Predictions of a model fitted to DFT for real and hypothetical materials.

MgAl2SiN4 in I-42m / ML-r2SCAN+rVV10 / formation energy from the elements: -1.5 eV atom⁻¹
CaZnTe2 in Pmc21 / ML-r2SCAN+rVV10 / formation energy from the elements: -1.1 eV atom⁻¹
Zr2GeC in P63/mmc / ML-r2SCAN / formation energy from the elements: -0.9 eV atom⁻¹
Al4Ge2C5 in C2/c / ML-r2SCAN / formation energy from the elements: 0.0 eV atom⁻¹
Zn4As2Se in P-4m2 / ML-r2SCAN+rVV10 / formation energy from the elements: -0.3 eV atom⁻¹
ZnInSiN3 in P3m1 / ML-r2SCAN / formation energy from the elements: -0.4 eV atom⁻¹
Ba8Zr3Ta4O24 in Pm-3m / ML-r2SCAN / formation energy from the elements: -3.5 eV atom⁻¹
ScHfIn2 in Cmmm / ML-r2SCAN / formation energy from the elements: -0.4 eV atom⁻¹
Ba2TiCl6 in Pbca / ML-r2SCAN+U / formation energy from the elements: -2.6 eV atom⁻¹
CuAsTeSe in Pmc21 / ML-r2SCAN+rVV10 / formation energy from the elements: -0.1 eV atom⁻¹
AlCrFe3O7 in Pna21 / ML-r2SCAN+U / formation energy from the elements: -2.1 eV atom⁻¹
ZrNb2Ga6Cu3 in Fmmm / ML-r2SCAN / formation energy from the elements: -0.3 eV atom⁻¹
Tc3P in I-42m / ML-r2SCAN / formation energy from the elements: -0.4 eV atom⁻¹
K2Ti6O13 in C2/m / ML-r2SCAN / formation energy from the elements: -3.2 eV atom⁻¹
V2SiTe3 in P1 / ML-HSE06 / formation energy from the elements: -0.4 eV atom⁻¹
YbFe4CoPt in I-4m2 / ML-r2SCAN / formation energy from the elements: -0.2 eV atom⁻¹
CaMg15C8 in F-43m / ML-r2SCAN / formation energy from the elements: 0.2 eV atom⁻¹
Sc2NTe in P63/mmc / ML-r2SCAN / formation energy from the elements: -1.6 eV atom⁻¹
CaBe7Ac8Sb16 in I-4 / ML-HSEsol / formation energy from the elements: -0.8 eV atom⁻¹
Zr7Rh3B16 in R-3m / ML-r2SCAN / formation energy from the elements: -0.9 eV atom⁻¹
CsSnAsO3 in P213 / ML-r2SCAN+rVV10 / formation energy from the elements: -1.6 eV atom⁻¹
Ba21Al40 in P31m / ML-r2SCAN / formation energy from the elements: -0.3 eV atom⁻¹
BaCaCo12Si7 in Cmmm / ML-r2SCAN / formation energy from the elements: -0.3 eV atom⁻¹
Sn7Zn3O10 in Pmmn / ML-HSE06 / formation energy from the elements: -1.3 eV atom⁻¹
YGdTl2 in P4/mmm / ML-r2SCAN / formation energy from the elements: -0.5 eV atom⁻¹
Na5Y2 in I4/mmm / ML-r2SCAN / formation energy from the elements: 0.1 eV atom⁻¹
InHfRuO6 in P42nm / ML-r2SCAN / formation energy from the elements: -2.1 eV atom⁻¹
LaTaF8 in Fddd / ML-r2SCAN / formation energy from the elements: -3.8 eV atom⁻¹
Ti2Nb4Cd4Al2C3 in R-3m / ML-r2SCAN+rVV10 / formation energy from the elements: -0.5 eV atom⁻¹
Ho2Be2TiO7 in P-421m / ML-r2SCAN / formation energy from the elements: -3.5 eV atom⁻¹
Ca5Al2V2SnO15 in P21 / ML-r2SCAN+rVV10 / formation energy from the elements: -3.0 eV atom⁻¹
Zr3Mo4Se14 in P312 / ML-r2SCAN+rVV10 / formation energy from the elements: -1.0 eV atom⁻¹